ML-r²SCAN gives a neutral oxygen vacancy in Sc<sub>8</sub>ON<sub>7</sub> (space group Fm-3m) (under oxygen-rich conditions) a ΔE<sub>f</sub> of 6.38 eV.
ML-r2SCAN+U predicts that W<sub>2</sub>CoLa<sub>2</sub>Sr<sub>2</sub>O<sub>12</sub> (space group R-3m) has a m<sub>h</sub>* of 4.5 mₑ.